# Output of a DFT surrogate for possibly hypothetical materials (not calculations)

| formula | space group | functional | density of states at the Fermi level with spin-orbit coupling [per eV per atom] |
|---|---|---|---|
| Mg₃Ti₃Co₂Rh₄ | C2/m, no. 12 | ML-DFT-r2SCAN | 0.343 |
| BaMgAuSi₂ | I-4m2, no. 119 | ML-DFT-r2SCAN | 0.265 |